{"compound": "orthorhombic LaNi2Zn", "space_group": "Pmma, orthorhombic", "method": "ML-r2SCAN meta-GGA", "density of states at the Fermi energy [per eV per atom]": 0.597}
{"compound": "monoclinic Ba8LaAg2", "space_group": "C2/m, monoclinic", "method": "ML-r2SCAN meta-GGA", "density of states at the Fermi energy [per eV per atom]": 0.93}
{"compound": "TlZrTe2", "space_group": "P-3m1", "method": "ML-r2SCAN meta-GGA", "density of states at the Fermi energy [per eV per atom]": 0.485}
{"compound": "LaY2Ge2", "space_group": "I4/mmm", "method": "ML-r2SCAN meta-GGA", "density of states at the Fermi energy [per eV per atom]": 0.526}
{"compound": "cubic LuPdZnGa", "space_group": "F-43m, cubic", "method": "ML-r2SCAN meta-GGA", "density of states at the Fermi energy [per eV per atom]": 0.359}
{"compound": "Co3RhMg12", "space_group": "R-3", "method": "ML-r2SCAN meta-GGA", "density of states at the Fermi energy [per eV per atom]": 0.454}
{"compound": "monoclinic Ge2YSe6", "space_group": "P21/m, monoclinic", "method": "ML-r2SCAN+rVV10", "density of states at the Fermi energy [per eV per atom]": 0.190}
{"compound": "tetragonal Ca2Au2In", "space_group": "P4/mbm, tetragonal", "method": "ML-r2SCAN meta-GGA", "density of states at the Fermi energy [per eV per atom]": 0.486}
{"compound": "rhombohedral Ca2La2Al", "space_group": "R-3m, rhombohedral", "method": "ML-r2SCAN meta-GGA", "density of states at the Fermi energy [per eV per atom]": 0.78}
{"compound": "monoclinic Mg2ThAu8", "space_group": "C2/m, monoclinic", "method": "ML-r2SCAN meta-GGA", "density of states at the Fermi energy [per eV per atom]": 0.288}
{"compound": "orthorhombic TiV2Si4", "space_group": "Immm, orthorhombic", "method": "ML-r2SCAN meta-GGA", "density of states at the Fermi energy [per eV per atom]": 0.347}
{"compound": "tetragonal Zr9Fe4Ni4Pd6Pt9", "space_group": "P42/m, tetragonal", "method": "ML-r2SCAN meta-GGA", "density of states at the Fermi energy [per eV per atom]": 0.412}
{"compound": "CaSc5Cu4", "space_group": "P4/mmm", "method": "ML-r2SCAN meta-GGA", "density of states at the Fermi energy [per eV per atom]": 0.76}
{"compound": "CaMg5Pt6", "space_group": "P63/mmc", "method": "ML-r2SCAN meta-GGA", "density of states at the Fermi energy [per eV per atom]": 0.331}
{"compound": "cubic FeRuCuGa", "space_group": "F-43m, cubic", "method": "ML-r2SCAN meta-GGA", "density of states at the Fermi energy [per eV per atom]": 0.466}
{"compound": "monoclinic CsRb2NbAlNi2", "space_group": "P21/c, monoclinic", "method": "ML-r2SCAN meta-GGA", "density of states at the Fermi energy [per eV per atom]": 0.583}
{"compound": "Nb2Al2Ir5Pt4Au3", "space_group": "P63/mmc", "method": "ML-r2SCAN meta-GGA", "density of states at the Fermi energy [per eV per atom]": 0.408}
{"compound": "orthorhombic YIrCu", "space_group": "Cmcm, orthorhombic", "method": "ML-r2SCAN meta-GGA", "density of states at the Fermi energy [per eV per atom]": 0.485}
{"compound": "monoclinic HfWZn11", "space_group": "C2/m, monoclinic", "method": "ML-r2SCAN meta-GGA", "density of states at the Fermi energy [per eV per atom]": 0.258}
{"compound": "monoclinic SiAu6In", "space_group": "C2/m, monoclinic", "method": "ML-r2SCAN meta-GGA", "density of states at the Fermi energy [per eV per atom]": 0.268}
{"compound": "rhombohedral Hf2Zn11Ga11Fe2", "space_group": "R3m, rhombohedral", "method": "ML-r2SCAN meta-GGA", "density of states at the Fermi energy [per eV per atom]": 0.282}
{"compound": "monoclinic Y2V4Zn3C3", "space_group": "C2/c, monoclinic", "method": "ML-r2SCAN meta-GGA", "density of states at the Fermi energy [per eV per atom]": 0.532}
{"compound": "trigonal VMo3As4Se4", "space_group": "P-31m, trigonal", "method": "ML-r2SCAN+rVV10", "density of states at the Fermi energy [per eV per atom]": 0.226}
{"compound": "tetragonal Pd2Rh3BeSb4", "space_group": "P-4m2, tetragonal", "method": "ML-r2SCAN meta-GGA", "density of states at the Fermi energy [per eV per atom]": 0.388}
{"compound": "VCo5Al4", "space_group": "P4/mmm", "method": "ML-r2SCAN meta-GGA", "density of states at the Fermi energy [per eV per atom]": 0.367}
{"compound": "triclinic Ni4Pd2Sn2B", "space_group": "P-1, triclinic", "method": "ML-r2SCAN meta-GGA", "density of states at the Fermi energy [per eV per atom]": 0.424}
{"compound": "orthorhombic Si3HfPd2", "space_group": "Immm, orthorhombic", "method": "ML-r2SCAN meta-GGA", "density of states at the Fermi energy [per eV per atom]": 0.295}
{"compound": "tetragonal ZnNi12Sb3", "space_group": "P4/mmm, tetragonal", "method": "ML-r2SCAN meta-GGA", "density of states at the Fermi energy [per eV per atom]": 0.464}
{"compound": "Sc3NiSn2", "space_group": "Pnma", "method": "ML-r2SCAN meta-GGA", "density of states at the Fermi energy [per eV per atom]": 0.525}
{"compound": "Mg3PdZn8", "space_group": "R3m", "method": "ML-r2SCAN meta-GGA", "density of states at the Fermi energy [per eV per atom]": 0.211}
{"compound": "ZrSc2Zn4Ge2", "space_group": "Immm", "method": "ML-r2SCAN meta-GGA", "density of states at the Fermi energy [per eV per atom]": 0.419}
{"compound": "orthorhombic CaCu2PtAl", "space_group": "Imm2, orthorhombic", "method": "ML-r2SCAN meta-GGA", "density of states at the Fermi energy [per eV per atom]": 0.406}